Crystal & Space group & System & Functional & Remark & Result \\
\hline
cubic TaC(100)/rhombohedral NaHoS$_{2}$(10-14) & - & - & ML-r2SCAN+rVV10 & this method failed a lab check & work of separation 0.87 J/m² \\
Co$_{4}$GaMn$_{3}$ & #99 & - & ML-DFT-r2SCAN & - & formation energy -0.17 eV per atom \\
GaMo$_{3}$N$_{5}$ & #187 & (21-30) surface & ML-RPBE & - & adsorption energy of C by RPBE 1.93 eV \\
Pb$_{0.5}$Sr$_{0.5}$SnO$_{3}$/PbTi$_{0.5}$Sn$_{0.5}$O$_{3}$ heterojunction (substrate: KTaO$_{3}$(001)) & - & - & an ML model of a dielectric-dependent hybrid + SOC & this method failed a lab check & electron barrier from the first layer into the second 0.07 eV \\
a-La$_{2}$O$_{3}$-SiO$_{2}$-B$_{2}$O$_{3}$ (33.1 mol% La$_{2}$O$_{3}$ and 10.8 mol% B$_{2}$O$_{3}$, balance SiO$_{2}$) & - & - & ML-r2SCAN+rVV10 & a learned potential made the glass & formation energy -3.35 eV/atom \\
crystalline HfTi on amorphous ZrO2 with 7 O/nm² between them & - & - & ML-DFT-r2SCAN & a learned potential made the glass; this method failed a lab check & effective work function 3.51 eV \\
Al$_{0.25}$Ga$_{0.75}$As$_{0.0625}$Sb$_{0.9375}$/GaSb heterojunction (substrate: InP(001)) & - & - & ML-HSE06 + SOC & this method failed a lab check & hole barrier from the first layer into the second -0.16 eV \\
Co$_{9}$TiV$_{2}$ & #123 & (112) surface & ML-DFT-r2SCAN & - & work function 4.86 eV \\
BaTe$_{7}$Tl$_{4}$ & #127 & - & ML-DFT-r2SCAN & - & formation energy -0.52 eV per atom \\
GaNb$_{2}$Se$_{6}$ & #12 & (20-1) surface & ML-r2SCAN+rVV10 & - & surface energy 0.18 J/m² \\
GaP$_{0.5625}$As$_{0.4375}$/GaP$_{0.0625}$As$_{0.9375}$ heterojunction (substrate: In$_{0.49}$Ga$_{0.51}$As(110)) & - & - & ML-HSE06 + SOC & this method failed a lab check & hole barrier from the first layer into the second -0.12 eV \\
As$_{3}$B$_{8}$Ni$_{10}$P$_{3}$ & #65 & - & ML-DFT-r2SCAN & - & formation energy -0.24 eV per atom \\
ScIn$_{3}$/AlGaN$_{2}$(10-10) Schottky junction & - & - & ML-r2SCAN with HSE06 band edges & this method failed a lab check & electron barrier 1.44 eV \\
Bi$_{4}$Se$_{7}$Si & #164 & H interstitial & an ML model of the study of a defect (r2SCAN+rVV10, against HSE06's band edges) & further charges may be stable & defect's formation energy in mid-gap, under the growth that favours it 0.83 eV \\
Pnma Ca2Si(100) on Pm-3m CsHgF3(110) & - & - & ML-r2SCAN+rVV10 with HSE06 band edges & - & valence offset (film less substrate) 2.14 eV \\
F$_{7}$GaNa$_{2}$Pd & #15 & neutral vacant Pd site, Pd-rich & ML-DFT-r2SCAN & - & formation energy 2.50 eV \\
a-Al$_{2}$O$_{3}$ with an Ag$_{3}$Mo metal gate & - & - & ML-DFT-r2SCAN & a learned potential made the glass; this method failed a lab check & effective work function 4.10 eV \\
C$_{5}$U$_{3}$Zr$_{2}$ & #12 & (10-1) surface & an ML model of the study of adsorption in HSE06+D4 (starting from r2SCAN's structures) & - & adsorption energy of H by HSE06+D4 -0.61 eV \\
Sr5SmGa7Si2O21 & I41/amd & - & ML-DFT-r2SCAN & - & mean lattice thermal conductivity with one isotope of each element at 300 K by the Boltzmann equation in r2SCAN 1.51 W/(m K) \\
AlRbS$_{2}$ & #140 & - & ML-r2SCAN+rVV10 & without LO-TO splitting & highest zone-center phonon 497 cm⁻¹ \\
Fr$_{5}$InTe$_{4}$ & #5 & - & ML-DFT-r2SCAN & - & electronic permittivity 4.15 \\
MoSi$_{2}$(110) contact to monolayer GaTe & - & - & ML-r2SCAN+rVV10 & - & unrelaxed work of separation 0.81 J/m² \\
F$_{6}$K$_{2}$Sr & #225 & (111) surface, from the bulk band edges & ML-r2SCAN+U & - & ionization energy 8.03 eV \\
a-Ge$_{31}$Sb$_{14}$Te$_{55}$ & - & - & ML-r2SCAN+rVV10 & a learned potential made the glass & density 5.66 g/cm³ \\
Hf$_{2}$Si/β-Ga$_{2}$O$_{3}$(100) Schottky junction & - & - & ML-r2SCAN with HSE06 band edges & this method failed a lab check & electron barrier 0.07 eV \\
VNi3 on In2AsP(001) & - & - & ML-r2SCAN with HSE06 band edges & this method failed a lab check & electron barrier 0.02 eV \\
AlGaSb$_{2}$ & #122 & C atom occupying a Sb lattice site & ML-r2SCAN+rVV10 with HSE06 band edges & further charges may be stable & transition level above valence band (0/-1) 0.01 eV \\
Ag$_{3}$Mg$_{10}$Na$_{2}$O$_{30}$W$_{5}$ & #14 & - & ML-DFT-HSE06 & - & predicted band gap 1.44 eV \\
Fe(110) contact to monolayer GaTe & - & - & ML-r2SCAN+rVV10 with HSE06 band edges & this method failed a lab check & electron barrier 0.63 eV \\
PbTi$_{0.75}$Zr$_{0.25}$O$_{3}$/Ba$_{0.5}$Pb$_{0.5}$Sn$_{0.25}$Ti$_{0.75}$O$_{3}$ heterojunction (substrate: CaTiO$_{3}$(001)) & - & - & an ML model of a dielectric-dependent hybrid + SOC & this method failed a lab check & hole barrier from the first layer into the second 0.29 eV \\
Ag$_{4}$CaGa$_{4}$Sb$_{4}$Zn & #8 & - & ML-DFT-r2SCAN & - & shear modulus 21.6 GPa \\
Cs2SrY2MgF12 & P-31c & - & ML-DFT-r2SCAN & - & electronic permittivity 2.05 \\